KHf₂Br₅ (space group I4/mcm); ML-r²SCAN+rVV10; effective mass of electrons 1.43 m₀